formula; space group; system; functional; remark; result
ordered Cs₀.₈Na₀.₂Cl; No. 79; -; ML-HSE; -; predicted Eg 6.1 eV
HgGa₄Sb₄Te; No. 160; Li on the Hg site, Δμ at the growth limit of lowest defect ΔHf; ML-r2SCAN+rVV10 with HSE06 band edges; further charges may be stable; midgap formation energy 0.3 eV
EuSF; No. 129; -; ML-r²SCAN; without LO-TO splitting; top zone-centre optical mode 342 cm-1
Ti₂Fe₃Ag; No. 164; (101̄0) surface; ML-r²SCAN; -; surface formation energy 1.9 J/m2
Mg₁₀In₈Ga₃SbRh; No. 111; -; ML-r²SCAN; -; intraband plasma frequency 5.5 eV
CaHfThCo₃; No. 206; -; ML-r²SCAN; -; predicted Eg 0.0 eV
crystalline Ti₃YN₄ gate on a-HfSiO₄; -; -; ML-r²SCAN; "a learned potential made the glass; this method failed a lab check"; eWF 3.8 eV
monolayer Sb2Te3 on PdBi2; -; -; ML-r2SCAN+rVV10 with HSE06 band edges; this method failed a lab check; n-type SBH -0.3 eV
Fe₃Cu₂Mo₁₀Pd₈Rh₁₂; No. 8; -; ML-r²SCAN; -; predicted Eg 0.0 eV
Ca2SiO4; Fd-3m; -; ML-r²SCAN; -; average linear thermal expansivity at T = 300 K 9 ppm/°C
monolayer BiOCl on Pd(100); -; -; ML-r2SCAN+rVV10 with HSE06 band edges; this method failed a lab check; n-type SBH 0.0 eV
Rh6NiAl5; Cmmm; -; ML-r²SCAN; -; formation energy -1.0 eV per atom
Sr₃Al₆As₂N₄; No. 194; -; ML-HSE; -; formation energy -0.9 eV per atom
BiSbO3; P63/mmc; -; ML-r2SCAN+U; -; shear modulus μ 22 GPa
Si₀.₅₉₃₇₅Ge₀.₂₈₁₂₅Sn₀.₁₂₅–SiGe (Ge fraction 0.5) heterointerface, (110) orientation, at the in-plane lattice constant of Ge; -; -; ML-HSE06 + SOC; this method failed a lab check; CBO (Si₀.₅Ge₀.₅ relative to Si₀.₅₉₃₇₅Ge₀.₂₈₁₂₅Sn₀.₁₂₅) 0.0 eV
VBe₁₂ (vanadium beryllide); No. 139; -; ML-r²SCAN; without LO-TO splitting; top zone-centre optical mode 866 cm-1
LaAl₇N₈; No. 8; -; ML-r²SCAN; -; direction-averaged phonon thermal conductivity of the isotopically pure crystal at 300 K from the Boltzmann transport equation with r2SCAN 23 W m-1 K-1
LiSeO4·3H2O; P213; -; ML-HSE; -; predicted Eg 5.9 eV
GaSb–GaAsSb (Sb fraction 0.9375) heterointerface, (001) orientation, at the in-plane lattice constant of GaSb; -; -; ML-HSE06 + SOC; this method failed a lab check; CBO (GaAs₀.₀₆₂₅Sb₀.₉₃₇₅ relative to GaSb) -0.1 eV
Cu2CdGeSe3S; Cm; Al on Ge's site; ML-HSE; further charges may be stable; (0/1−) CTL above the VBM 0.0 eV
Sc₂TaTi₆Nb₃C₉N₃; No. 71; (110) surface; ML-r²SCAN; -; surface formation energy 1.5 J/m2
Cs₂Y₄Ag₆Te₅S₅; No. 4; -; ML-r2SCAN+rVV10; -; valence-band hole effective mass 0.6 m0
Hf₆V₅Sn₃Ge₃Se₁₀; No. 160; -; ML-HSE; -; predicted Eg 0.0 eV
Y₄CuO₇; No. 12; -; ML-r2SCAN+rVV10; -; formation energy -3.4 eV per atom
Cd₆H₂₀Pb₃C₁₆O₁₈; No. 70; (111) surface, from the bulk band edges; ML-HSE; -; IP 6.6 eV
WIr3 on Ge(110); -; -; ML-r²SCAN; -; interfacial energy 1.1 J/m2
NaBaAgSiTe₄; No. 54; -; ML-HSE; -; predicted Eg 1.5 eV
ScMnNiGe₂; No. 119; -; ML-r²SCAN; -; formation energy -0.5 eV per atom
a-Zr-Zn-Co (45 at.% Zn and 9 at.% Co, balance Zr); -; -; ML-r²SCAN; a learned potential made the glass; ρ 7.2 g/cm³
CuHg2SiF8; P2/m; -; ML-r²SCAN; -; formation energy -2.2 eV per atom
Li₇Sb₂H; No. 166; -; ML-HSE; -; predicted Eg 1.4 eV
non-crystalline tantalum yttrium scandium oxide (Ta₀.₅₅Y₀.₂₅Sc₀.₂O₂.₀₅); -; -; an ML model of a learned potential; -; ρ 6.1 g/cm³